Crystal & Space group & System & Theory & Remark & Result \\
\hline
(101)-oriented In2OsO6 surface & P42/mnm & from the bulk band edges & ML-r²SCAN & - & E_vac − E_VBM 5.6 eV \\
MgP2Se6 & Cmc21 & - & ML-r²SCAN+rVV10 & - & compression modulus 20 GPa \\
ScPtSiAl & C2/m & - & ML-r²SCAN & - & estimated band-gap energy 0.0 eV \\
gallium telluride monolayer/thallium (10-10) interface & - & - & ML-r²SCAN+rVV10 & - & unrelaxed W_sep 0.3 J/m2 \\
Ge0.4375Si0.5625/magnesium selenide heterojunction, strained to Ge (001) & - & - & ML-HSE06 + spin-orbit coupling & this method failed a lab check & ΔEv (Si0.5625Ge0.4375 relative to MgSe) 1.9 eV \\
ScRh2Ga & P4/mmm & - & ML-PBEsol & - & intrinsic resistivity at 300 K 9 μΩ·cm \\
Rb2LaAs3Rh4 & P4/mmm & - & ML-r²SCAN & - & Drude plasma frequency 2.8 eV \\
MgHgCd2S4 & I-42m & Li-on-Hg substitution (Li_{Hg}), at the allowed chemical potentials that minimize its formation energy & ML-r²SCAN+rVV10 with HSE06 band edges & further charges may be stable & formation energy with the Fermi level at midgap 0.4 eV \\
palladium hydride/diamond (111) metal-semiconductor junction & - & - & ML-r²SCAN & - & interfacial energy γ 3.0 J/m2 \\
R-3 CaSnF6(01-12) on F-43m BeTe(110) & - & - & ML-r²SCAN+rVV10 with HSE06 band edges & - & ΔEv (CaSnF6 relative to BeTe) -6.5 eV \\
(321)-oriented Mg8V5O16 surface & Fm-3 & - & ML-r²SCAN+U+rVV10 & - & E_vac − E_VBM 3.7 eV \\
Cs2KInAs2 & Ibam & - & ML-TASK & - & estimated band-gap energy 1.9 eV \\
gallium antimonide/GaP0.75As0.25 heterojunction, strained to Al0.375Ga0.625P (110) & - & - & ML-HSE06 + spin-orbit coupling & this method failed a lab check & ΔEv (GaSb relative to GaAs0.25P0.75) 1.7 eV \\
AgAlTe2 & I-42d & antisite Ag on the Al sublattice (Ag_{Al}), at the allowed chemical potentials that minimize its formation energy & ML-r²SCAN+rVV10 with HSE06 band edges & further charges may be stable & formation energy with the Fermi level at midgap 0.4 eV \\
CoBi11Pt3Rh & Cmmm & - & ML-r²SCAN+rVV10 & - & shear modulus μ 32 GPa \\
NbKO3 & R-3c & - & ML-r²SCAN & - & average linear thermal expansivity at T = 300 K 13 ×10⁻⁶ K⁻¹ \\
a-Al0.8La0.2O1.5 deposited on silicon & - & - & ML-r²SCAN with hybrid band edges & a learned potential made the glass; this method failed a lab check & conduction band offset (Al0.8La0.2O1.5 minus Si) 1.8 eV \\
SiSnSbAs & P21 & temperature: 300 & ML-r²SCAN+D4 & - & average lattice thermal conductivity κL at 300 K without isotope scattering (Boltzmann transport equation, r2SCAN) 8 W/m-K \\
film of iron (110) on ruthenium monosilicide (110) & - & - & ML-r²SCAN+rVV10 & this method failed a lab check & work of separation 4.4 J/m2 \\
(0001)-oriented CsHoSe2 surface & R-3m & - & ML-r²SCAN+rVV10 & - & surface energy γ 0.5 J/m2 \\
bismuth scandate/K0.5Na0.5Ta0.5Sb0.5O3 heterojunction, strained to BaZrO3 (001) & - & - & an ML model of a dielectric-dependent hybrid + spin-orbit coupling & this method failed a lab check & ΔEc (K0.5Na0.5Ta0.5Sb0.5O3 relative to BiScO3) 0.1 eV \\
Pr4ScMo3O4 & R3 & (10-11) surface & ML-r²SCAN & - & surface energy γ 1.3 J/m2 \\
BaMg6O(AsO4)4 & R-3m & - & ML-HSE06 & - & estimated band-gap energy 4.8 eV \\
(131)-oriented Sr8Sn3N3 surface & Cmmm & - & ML-PBEsol & - & surface energy γ 0.7 J/m2 \\
a-SiTaOxNy (Si:Ta = 89:11, O:N = 88:12) & - & - & ML-r²SCAN & a learned potential made the glass & estimated Eg including tail states 3.0 eV \\
BaEuCu2Se2F2 & P4mm & - & ML-r²SCAN & - & electron band mass 0.4 mₑ \\
Zn2S3 & P-6m2 & - & ML-r²SCAN+rVV10 & - & electron band mass 0.4 mₑ \\
film of gold (001) on B-terminated scandium diboride (11−21) & - & - & ML-r²SCAN+rVV10 & this method failed a lab check & work of separation 3.0 J/m2 \\
calcium orthostannate (010) covered by tantalum (110) & - & - & ML-r²SCAN+rVV10 with HSE06 band edges & this method failed a lab check & n-SBH 0.5 eV \\
In0.875Ga0.125As0.125P0.875/In0.5Ga0.5As0.125P0.875 heterojunction, strained to InP (001) & - & - & ML-HSE06 + spin-orbit coupling & this method failed a lab check & ΔEc (In0.5Ga0.5As0.125P0.875 relative to In0.875Ga0.125As0.125P0.875) 0.2 eV \\
(01-1)-oriented Sr13Ni2 surface & P-1 & - & ML-r²SCAN & - & electron work function 2.6 eV \\
(010)-oriented Ag2MgGeO4 surface & Pc & - & ML-r²SCAN+rVV10 & - & E_vac − E_VBM 5.7 eV \\